Machine-learning estimates, not calculations

formula	functional	remark	work of separation [J/m²]
Pm-3m SmRh(100) on Fm-3m ScSe(100)	ML-predicted r2SCAN+rVV10	-	2.2
KMgH3(110) (Pm-3m)/HfGeTe4(010) (Cmc21)	ML-predicted r2SCAN+rVV10	-	0.48
Ti(10-11) (P63/mmc)/Mo3Ge(111) (Pm-3n)	ML-predicted r2SCAN+rVV10	-	4.9
RuO2(110) (P42/mnm)/Ti3B4(001) (Immm)	ML-predicted r2SCAN+rVV10	-	5.83
TiAl-terminated Ti3AlC(001) with a Pt3Sn(111) overlayer	ML-predicted r2SCAN+rVV10	this method has passed no lab check, and failed one on pairs that react	3.94
Rb2PbCl6(100) (Fm-3m)/NdN(100) (Fm-3m)	ML-predicted r2SCAN+rVV10	-	1.12
Im-3m Nb(100) on P42/mnm NiF2(100)	ML-predicted r2SCAN+rVV10	this method failed a lab check: work of separation	1.3
Ir3Ge7(100) (Im-3m)/NdSb(100) (Fm-3m)	ML-predicted r2SCAN+rVV10	-	1.5
LiPd(0001) (P-6m2)/BaAgSb(11-20) (P63/mmc)	ML-predicted r2SCAN+rVV10	this method failed a lab check: work of separation	1.72
Fe3O4(100) (Fd-3m)/PdCoO2(01-12) (R-3m)	ML-predicted r2SCAN+rVV10	-	2.22
MoO3(100) (Pnma)/Sm2O2Se(01-11) (P-3m1)	ML-predicted r2SCAN+rVV10	-	0.77
WN(0001) (P-6m2)/ZrO2(210) (Pca21)	ML-predicted r2SCAN+rVV10	this method failed a lab check: work of separation	2.11